At the ML-r2SCAN meta-GGA level, amorphous Mn61B39 (remark: a learned potential made the glass) shows a density of 6.11 g/cm³.

According to ML-r2SCAN meta-GGA, a (021)-oriented Cu₂CdGeTe₂S₂ surface (C2, #5) has an E_surf of 0.41 J m⁻².

At the ML-HSE06+SOC level, an InSb/Mg₀.₇₅Hg₀.₂₅Te heterostructure grown on CdTe(001) (remark: this method failed a lab check) shows an Ev(first layer) - Ev(second layer) of 1.01 eV.

At the ML-r2SCAN+rVV10 level, C₇H₃N₂O₆K (C2/c, #15) shows a hole effective mass of 10.2 m_e.

According to ML-r2SCAN meta-GGA, TiCu2Al on Ge(110) has an interface energy E_int of 0.89 J m⁻².

At the ML-r2SCAN meta-GGA level, Sr₃Ca₂Ag (P1̄, #2) shows an unscreened plasma frequency of 2.37 eV.

At the ML-r2SCAN meta-GGA level, Li₈Te₂O₉ (P1̄, #2) shows an electron effective mass m* of 1.42 m_e.

At the ML-r2SCAN meta-GGA level, a (103)-oriented TaCS₂ surface (Pmmn, #59) shows a work function of 5.30 eV.

According to ML-r2SCAN meta-GGA, NpNi₂Si₂ (I4/mmm, #139) has a predicted Eg of 0.00 eV.

At the ML-r2SCAN+rVV10 level, I4/mcm Ba3SiO5(001) on Fm-3m NdSe(100) (remark: this method failed a lab check) shows a work of separation of 0.94 J m⁻².

According to ML-TASK, Na₂Mn(NH₂)₄ (P2₁/c, #14) has a predicted Eg of 2.56 eV.

According to ML-r2SCAN meta-GGA, amorphous Zn–In–Ga–O (30.9 at.% Zn, 9.7 at.% In, 5.5 at.% Ga and 53.8 at.% O) (remark: a learned potential made the glass) has an εs of 13.2.